Predictions of a model fitted to DFT for materials that may not exist

Formula  Method  Remark  Electron Schottky barrier [eV]
ZrMo2 on InGaP2(110)  ML-r²SCAN with HSE06 band edges  this method failed a lab check  0.76
RhPb in contact with Ge(111)  ML-r²SCAN with HSE06 band edges  this method failed a lab check  0.66
Re2P in contact with AlN(000-1)  ML-r²SCAN with HSE06 band edges  this method failed a lab check  2.32
Au3Cu in contact with SiGe(100)  ML-r²SCAN with HSE06 band edges  this method failed a lab check  0.78
LaPd5 on InAs(001)  ML-r²SCAN with HSE06 band edges  this method failed a lab check  -0.46
TiAl2 in contact with Cd2SeTe(110)  ML-r²SCAN with HSE06 band edges  this method failed a lab check  -0.27
LaTe in contact with CdSe(0001)  ML-r²SCAN with HSE06 band edges  this method failed a lab check  -0.50
CaPb3 on In2AsP(110)  ML-r²SCAN with HSE06 band edges  this method failed a lab check  -0.14
VN in contact with ZnO(000-1)  ML-r²SCAN with HSE06 band edges  this method failed a lab check  -0.06
NiAs in contact with ZnSe(001)  ML-r²SCAN with HSE06 band edges  this method failed a lab check  1.31
Hf2Ga3 in contact with diamond(111)  ML-r²SCAN with HSE06 band edges  this method failed a lab check  4.02
VP on ZnSe(001)  ML-r²SCAN with HSE06 band edges  this method failed a lab check  1.22